Within ML-r2SCAN+rVV10, zinc indium sulfide (ZnIn2S4) (P-3m1, No. 164) is found to have an isotopically pure average lattice thermal conductivity at 300 K (r2SCAN, BTE) of 5 W m⁻¹ K⁻¹.
Within ML-r2SCAN+D4, Ge3Se2Te4 (I41/a, No. 88) is found to have a predicted band gap of 1.0 eV.
Sb62N20Te18 glass was studied in ML-r2SCAN+rVV10 (remark: a learned potential made the glass), where its gravimetric density equals 5.8 g cm⁻³.
Within ML-r2SCAN, LiEu2CN2I3 (Fd-3m, No. 227) is found to have a CBM effective mass of 0.8 m_e.
Within ML-r2SCAN with HSE06 band edges, Li on Zn's site in Sr2ZnS3 (Pnma) (remark: further charges may be stable) is found to have an E(0/−) - E_VBM of 0.5 eV.
Within an ML model of a dielectric-dependent hybrid with spin–orbit coupling, the BaZrO3/BiGaxLu1−xO3 (x = 0.5) heterojunction, coherently strained to (001)-oriented SrHf0.5Sn0.5O3 (remark: this method failed a lab check) is found to have a valence band offset (first layer relative to the second layer) of -1.2 eV.
monolayer WSe2 on Mo(100) was studied in ML-r2SCAN+rVV10 with HSE06 band edges (remark: this method failed a lab check), where its Schottky barrier Φn equals 0.7 eV.
Within ML-PBEsol, intermetallic Mo4NiAl5 (P4/mmm, No. 123) is found to have a resistivity ρ at 300 K of 17 μΩ·cm.
The Cl(O) defect in indium oxide (In2O3) (Ia-3, No. 206) was studied in ML-HSE06 (remark: further charges may be stable), where its E(+/0) - E_VBM equals 2.6 eV.
Within ML-r2SCAN with HSE06's shift, 69.3SiO2–30.7K2O glass (mol%) (remark: a learned potential made the glass; this method failed a lab check) is found to have a predicted E_Tauc of 5.5 eV.
Within ML-r2SCAN+rVV10 with HSE06 band edges, P212121 BaSiO3(001) on I4/mmm Ca4P2O(110) is found to have a valence band offset (film relative to the substrate) of -4.1 eV.
NaLi3V2Ag2Sb4S4 (Imm2) was studied in ML-r2SCAN, where its E_f equals -0.8 eV per atom.
The neutral V(C) defect in Al3LaSiC4 (C2/m, No. 12) (C-rich) was studied in ML-r2SCAN, where its formation enthalpy equals 1.5 eV.
GdSi/CdTe(110) was studied in ML-r2SCAN, where its energy per unit interface area equals -0.2 J/m².
Within ML-r2SCAN, ordered Mg0.5Zn0.5Cu (R3m, No. 160) is found to have a resistivity ρ at 300 K of 6 μΩ·cm.
The (0001) surface plane of molybdenum dioxide (MoO2) (P-6m2, No. 187) (from the bulk band edges) was studied in ML-HSE06, where its IP equals 7.0 eV.
Ir(111) on a Ba2TiSi2O8(100) substrate was studied in ML-r2SCAN+rVV10 with HSE06 band edges (remark: this method failed a lab check), where its Schottky barrier Φn equals 1.9 eV.
66TiO2–34ZrO2 glass (mol%) was studied in ML-r2SCAN+rVV10 (remark: a learned potential made the glass), where its gravimetric density equals 4.5 g cm⁻³.
Within ML-r2SCANh, NaAgAl2O4 (I-4) is found to have an electronic dielectric constant of 2.9.
Within ML-r2SCAN+rVV10 with HSE06 band edges, the C(P) defect in Ga2MgGeP4 (Pmn21, No. 31) (remark: further charges may be stable) is found to have an E(0/−) - E_VBM of 0.1 eV.
The (110) surface plane of LaAl5Si7Ni8 (P4332, No. 212) was studied in ML-PBEsol, where its workfunction equals 4.3 eV.
Within ML-r2SCAN+D4, GdGa2AgHgSe6 (I-42d) is found to have a rigidity modulus of 17 GPa.
Within ML-HSE06 with spin–orbit coupling, InP/ZnSe0.75Te0.25 on GaAs(001) (remark: this method failed a lab check) is found to have a conduction band offset (second layer relative to the first layer) of 0.4 eV.
Within ML-r2SCAN+rVV10, quasi-harmonic to first order, Co4NiPdSe8 (I-4m2) is found to have a r2SCAN-calculated average linear thermal expansivity at T = 300 K of 9 ×10⁻⁶ K⁻¹.